Rough figures, taken from calculations and perturbed at random

TiO2 (I41/amd), migration of interstitial Ru, anatase, charge +2 by approximate HSE06 => migration barrier (in all three dimensions) 1.7 eV